Surrogate-model predictions

## Ti6Ge5 (110)/Ta4AlC3 (0001)
surrogate r²SCAN+rVV10 results
work of separation: 4.39 J/m²